Properties predicted by machine learning for real and hypothetical materials (not simulated directly).

Calculations on one bismuth and one yttrium atom with their lattice sites swapped in BiO3Y (Pna21) (charge: 0) with ML-DFT (r2SCAN) yield a swap energy ΔE_swap for two nearby atoms of 0.9 eV.

With an ML model of a dielectric-dependent hybrid + spin-orbit coupling, we obtain for β-Al0.75In0.5Ga0.75O3/β-Al1.25In0.25Ga0.5O3 on β-Al0.75In0.5Ga0.75O3(001) (remark: this method failed a lab check) a valence band offset (first layer relative to the second layer) of 0.3 eV.

With ML-r²SCAN+rVV10, we obtain for 2L-GeH (remark: this method failed a lab check) a work of separation of 0.22 J/m2.

Calculations on a TiRe contact to ZnSe (001) with ML-r²SCAN with HSE06 band edges (remark: this method failed a lab check) yield an n-SBH of 1.1 eV.

With ML-DFT (r2SCAN), we obtain for a ZrRuSi contact to Ge (111) an interface energy of 0.8 J/m2.

Calculations on the (110) surface of CaPm2TlC (P4/mmm) with ML-r²SCAN+rVV10 yield a surface formation energy of 1.1 J/m2.

With ML-r²SCAN+rVV10 with HSE06 band edges, we obtain for Fm-3m SrF2(110) on I-42d ZnSiAs2(101) a valence band offset (film relative to the substrate) of -4.8 eV.

Calculations on bilayer AgInP2Se6 with ML-r²SCAN+rVV10 (remark: this method failed a lab check) yield a work of separation of 0.27 J/m2.

With ML-hybrid DFT (HSE06), we obtain for Ba5CsKNb8O26 (Imm2) an ε_∞ of 4.2.

Calculations on the (010) surface of AuS2Cl (C2221) with ML-r²SCAN+rVV10 yield a VBM depth below vacuum of 6.4 eV.

Calculations on the (310) OTaZr3 surface (Pm-3m) with ML-DFT (r2SCAN) yield a surface formation energy of 2.0 J/m2.

Calculations on Ca2O12Ti4Zr (P4/nbm) with ML-r²SCAN+U (remark: without LO-TO splitting) yield a highest phonon wavenumber at q = 0 (without LO–TO splitting) of 873 1/cm.

Calculations on CaP2V2 (I4/mmm) with ML-DFT (r2SCAN) yield a formation enthalpy of -1.0 eV per atom.

With ML-DFT (r2SCAN), we obtain for FeGa3Hf2 (P63/mmc) a formation enthalpy of -0.4 eV per atom.

Calculations on the SrZrxHf1−xO3 (x = 0.75)/SrZrO3 interface, (001) orientation, at the in-plane lattice constant of AgSb0.75Nb0.25O3 with an ML model of a dielectric-dependent hybrid + spin-orbit coupling (remark: this method failed a lab check) yield a conduction band offset (second layer relative to the first layer) of -0.1 eV.

With ML-hybrid DFT (HSE06), we obtain for Li7AlCoNiF15 (C2) an ε_∞ of 2.1.

Calculations on 1L GaSe contacted by PtTe2 with ML-r²SCAN+rVV10 with HSE06 band edges (remark: this method failed a lab check) yield an n-SBH of 1.0 eV.

Calculations on O5Pb3Re (Pnma) with ML-DFT (r2SCAN) yield a predicted VBM–CBM gap of 0.4 eV.

Calculations on Ag(001) on GaPO4(01−12) (berlinite structure) with ML-r²SCAN+rVV10 with HSE06 band edges yield an n-SBH of 2.4 eV.

Calculations on a selenium vacancy (V_{Se}) in AgGa5Se8 (P2) with ML-r²SCAN+rVV10 with HSE06 band edges (remark: further charges may be stable) yield a (0/+) CTL above the VBM of 0.3 eV.

With ML-DFT (r2SCAN), we obtain for Ge7O40Sr24Zr (Imm2) a hole effective mass m_h* of 5 mₑ.

With ML-hybrid DFT (HSE06), we obtain for silicon substituting for aluminum (Si_{Al}) in Al2O4Zn (Fd-3m) (remark: further charges may be stable) a (0/+) CTL above the VBM of 6.0 eV.

Calculations on glassy Si32.9Ti4.1O40.9N22 with ML-r²SCAN+rVV10 (remark: a learned potential made the glass) yield a density ρ of 2.7 g/cm³.

With ML-DFT (r2SCAN), we obtain for Ca2O8Pb3 (C2) an average lattice thermal conductivity κ_L at 300 K without isotope scattering (Boltzmann transport equation, r2SCAN) of 4 W/m·K.